{"formula": "Cu₁₅CdGa₄", "sg": "P4/mmm", "xc": "ML-r²SCAN", "plasma frequency ω_p [eV]": 7.97}
{"formula": "a-SiO₂/a-HfO₂ heterostructure with a ternary oxide interlayer of 50 cation% Ac and 50 cation% Y", "xc": "ML-r²SCAN", "remark": "a learned potential made the glass; this method failed a lab check; the HfO2 is largely crystalline", "V_t shift [V]": -0.519}
{"formula": "Ra₂AlSi", "sg": "Amm2", "xc": "ML-r²SCAN+rVV10", "modulus of rigidity [GPa]": 16.1}
{"formula": "non-crystalline Ta₀.₅₈Se₀.₂₉S₀.₁₃", "xc": "ML-r²SCAN with HSE06's shift", "remark": "a learned potential made the glass; this method failed a lab check", "predicted E_g (Tauc) [eV]": 2.51}
{"formula": "Cu₂In₂SeS₃", "sg": "C2", "case": "substitutional N on the Se site (NSe), defect formation energy minimized over growth conditions", "xc": "ML-r²SCAN with HSE06 band edges", "remark": "further charges may be stable", "defect formation energy with E_F halfway between the VBM and CBM [eV]": 2.72}
{"formula": "ZnIn₄Se₅", "sg": "P-3m1", "case": "In interstitial (Inᵢ), defect formation energy minimized over growth conditions", "xc": "ML-r²SCAN+rVV10 with HSE06 band edges", "remark": "further charges may be stable", "defect formation energy with E_F halfway between the VBM and CBM [eV]": 0.63}
{"formula": "P-6m2 GaSe(0001) on top of P-3m1 TiS₂(0001)", "xc": "ML-r²SCAN+rVV10", "remark": "this method failed a lab check", "interface separation energy [J m-2]": 0.26}
{"formula": "LiTbP₄O₁₂ (lithium terbium tetraphosphate)", "sg": "C2/c", "case": "Li and Tb on each other's sites, charge: 0", "xc": "ML-r²SCAN", "site-exchange energy for two neighboring atoms [eV]": 1.79}
{"formula": "Ba₃Y₂O₆", "sg": "I4/mmm", "case": "Fe interstitial defect (Feᵢ)", "xc": "an ML model of the study of a defect (r²SCAN, against HSE06's band edges)", "remark": "further charges may be stable", "defect formation energy for a midgap Fermi level, minimized over the allowed atomic chemical potentials [eV]": 0.92}
{"formula": "Na2HI", "sg": "P4/nmm", "case": "(102) surface", "xc": "ML-r²SCAN", "IP [eV]": 5.23}
{"formula": "ZnS₁₋ₓSeₓ (x = 0.3125)–InₓAl₁₋ₓP (x = 0.875) heterointerface (substrate: In₀.₃₇₅Ga₀.₆₂₅As(001))", "xc": "ML-HSE06 + spin-orbit coupling", "remark": "this method failed a lab check", "valence band step from In₀.₈₇₅Al₀.₁₂₅P to ZnS₀.₆₈₇₅Se₀.₃₁₂₅ [eV]": -0.42}
{"formula": "Fm-3m SnTe(100) on F-43m InSb(100), fit 2", "xc": "ML-r²SCAN+rVV10 with HSE06 band edges", "valence band step from InSb to SnTe [eV]": 0.25}